Machine-learning estimates, not calculations

When Im-3m V(110) on R-3m Bi2Te3(0001) is calculated with estimated r²SCAN+rVV10 (remark: this method failed a lab check: work of separation), the work of separation is 2.11 J m-2.

We ran estimated r²SCAN+rVV10 on Ni3P (100) on NiSb2 (101) and found that its work of separation is 2.23 J m-2.

When a film of Al3Sc (111) on NbSi2 (0001) (C40 structure) is calculated with estimated r²SCAN+rVV10 (remark: this method has passed no lab check, and failed one on pairs that react), the work of separation is 3.22 J m-2.

When a film of Cd (0001) on Si-ended V3Si (111) (A15 structure) is calculated with estimated r²SCAN+rVV10 (remark: this method has passed no lab check, and failed one on pairs that react), the work of separation is 1.79 J m-2.

When Nb3Si2 (110) on AlP (110) is calculated with estimated r²SCAN+rVV10 (remark: this method failed a lab check: work of separation), the work of separation is 2.68 J m-2.

We ran estimated r²SCAN+rVV10 on Pt (111) on IrGe4 (10-10) and found that its work of separation is 3.35 J m-2.

When C2 Ni5Ge3(110) on Pm-3m HfRu(100) is calculated with estimated r²SCAN+rVV10, the work of separation is 4.45 J m-2.

We ran estimated r²SCAN+rVV10 on TiSi2 (010) (Cmcm) on TiGa3 (001) and found that its work of separation is 3.2 J m-2.

When t-HfO2 (101) on ZnSiO3 (110) is calculated with estimated r²SCAN+rVV10, the work of separation is 1.5 J m-2.

We ran estimated r²SCAN+rVV10 on LaH2 (111) on Cu3Sn (001) and found that its work of separation is 1.62 J m-2.

When Pm-3m ErMg(100) on R-3m SrSn2As2(0001) is calculated with estimated r²SCAN+rVV10, the work of separation is 1.81 J m-2.

When BaAu2P4 (011) on ZrSiO4 (100) is calculated with estimated r²SCAN+rVV10, the work of separation is 0.92 J m-2.

We ran estimated r²SCAN+rVV10 on Ni(001) on Bi2O3(010) (bismite structure) (remark: this method failed a lab check: a work of adhesion's change between two substrates) and found that its work of separation is 1.34 J m-2.

When a film of Na (110) on La2SiO5 (100) (X1 oxyorthosilicate structure) is calculated with estimated r²SCAN+rVV10 (remark: this method failed a lab check: a work of adhesion's change between two substrates), the work of separation is 0.71 J m-2.

We ran estimated r²SCAN+rVV10 on TiAl (101) on Ru (0001) and found that its work of separation is 4.94 J m-2.

We ran estimated r²SCAN+rVV10 on Pa (110) on Y5Si3 (10-10) and found that its work of separation is 2.88 J m-2.

We ran estimated r²SCAN+rVV10 on Pt2Te3 (0001) on NdMg2 (111) and found that its work of separation is 1.75 J m-2.

We ran estimated r²SCAN+rVV10 on TaC (100) on AlInP2 (112) [zincblende (110)] (remark: this method failed a lab check: work of separation) and found that its work of separation is 1.01 J m-2.

We ran estimated r²SCAN+rVV10 on Ta2Si (101) on Ta2C (0001) and found that its work of separation is 4.79 J m-2.

We ran estimated r²SCAN+rVV10 on CoSi2 (110) on Nb3Ge (110) and found that its work of separation is 4.42 J m-2.

When Al (111) on Mo3Te4 (01-12) is calculated with estimated r²SCAN+rVV10, the work of separation is 0.68 J m-2.

When CuZn(110) on Ca-ended CaSnO3(010) (orthorhombic perovskite structure) is calculated with estimated r²SCAN+rVV10 (remark: this method failed a lab check: a work of adhesion's change between two substrates), the work of separation is 0.96 J m-2.

We ran estimated r²SCAN+rVV10 on a film of CuAu (101) on B-ended YB2 (0001) (aluminium diboride structure) (remark: this method has passed no lab check, and failed one on pairs that react) and found that its work of separation is 3.74 J m-2.

When P63/mmc Ti2AlN(0001) on R-3 CaPdF6(11-20) is calculated with estimated r²SCAN+rVV10 (remark: this method failed a lab check: work of separation), the work of separation is 6.78 J m-2.

When a film of Rh (001) on TiB (101) (FeB structure) is calculated with estimated r²SCAN+rVV10 (remark: this method has passed no lab check, and failed one on pairs that react), the work of separation is 5.33 J m-2.

When BaNbO3 (100) on V3Sn (110) is calculated with estimated r²SCAN+rVV10, the work of separation is 3.89 J m-2.

When Nb (110) on Na3OCl (100) is calculated with estimated r²SCAN+rVV10 (remark: this method failed a lab check: work of separation), the work of separation is 1.57 J m-2.

We ran estimated r²SCAN+rVV10 on RuSb2 (110) on Ba2ZnN2 (001) and found that its work of separation is 0.91 J m-2.

We ran estimated r²SCAN+rVV10 on YbIn (110) on Y2BiO2 (103) and found that its work of separation is 1.33 J m-2.

When CaS (100) on MgAl2C2 (0001) is calculated with estimated r²SCAN+rVV10, the work of separation is 0.67 J m-2.

We ran estimated r²SCAN+rVV10 on Be (10-11) on SrMg2As2 (10-11) (remark: this method failed a lab check: work of separation) and found that its work of separation is 0.95 J m-2.

We ran estimated r²SCAN+rVV10 on YH2 (111) on ZrTe3 (001) and found that its work of separation is 1.15 J m-2.